Cu₃Au(111)/scheelite-type LiYF₄(112) was studied in ML-r2SCAN+rVV10 with HSE06 band edges, where its barrier height ΦBn equals 4.4 eV. Within ML-r2SCAN with hybrid band edges, amorphous Al0.5Mg0.5O0.91N0.23 on InSb (remark: a learned potential made the glass; this method failed a lab check) is found to have an Ec(Al₀.₅Mg₀.₅O₀.₉₁N₀.₂₃) - Ec(InSb) of 2.8 eV. a crystalline Hf₃TaN₄ electrode on a-HfO₂, with 4.5 O/nm² at the interface was studied in ML-r2SCAN (remark: a learned potential made the glass), where its ideal work of separation with unrelaxed surfaces equals 5.4 J/m². Within ML-r2SCAN, PtSn on amorphous SiO2 (remark: a learned potential made the glass) is found to have an ideal work of separation with unrelaxed surfaces of 0.1 J/m². Within ML-HSE06 with spin–orbit coupling, the junction between Ga₀.₄₃₇₅In₀.₅₆₂₅P and Ga₀.₇₅Al₀.₂₅As, (001) orientation, at the in-plane lattice constant of AlAs (remark: this method failed a lab check) is found to have an Ec(Al₀.₂₅Ga₀.₇₅As) - Ec(In₀.₅₆₂₅Ga₀.₄₃₇₅P) of 0.1 eV. hexagonal IrNiSi (space group P6₃/mmc) was studied in ML-HSE06, where its predicted band gap equals 0.0 eV. glassy Zr₀.₆₆Mg₀.₃₄O₁.₆₆ was studied in ML-r2SCAN+rVV10 (remark: a learned potential made the glass), where its E-modulus equals 137 GPa. monoclinic thorium titanate (space group C2/m) was studied in ML-r2SCAN, where its directionally averaged lattice thermal conductivity κl at 300 K for a monoisotopic composition (Peierls–Boltzmann equation, r2SCAN) equals 4 W/(m K).